Estimated by a model fitted to DFT

orthorhombic BaPd(010) on top of tetragonal Sr2Nb5O9(001) / ML-estimated r²SCAN+rVV10 / work of separation 0.91 J/m²
rutile-type ruthenium dioxide (110) on top of cubic Laves phase HfMo2(110) / ML-estimated r²SCAN+rVV10 / work of separation 5.06 J/m²
B2 thorium monotelluride (111) on top of thortveitite-type lutetium pyrosilicate (110) / ML-estimated r²SCAN+rVV10 (remark: this method failed a lab check: work of separation) / work of separation 1.5 J/m²
trigonal SrMg2N2(10-11) on top of cubic lithium chloride (100) / ML-estimated r²SCAN+rVV10 / work of separation 0.64 J/m²